# Neural-network predictions

crystal; method; interface energy [J/m²]
PdGa5 on Si(001), with segregated Ga; ML-r2SCAN; 0.60
interface between Al and diamond(111); ML-r2SCAN; 2.73
YIn on SiGe(001); ML-r2SCAN; -0.27
interface between RuAl and InAs(001); ML-r2SCAN; 0.99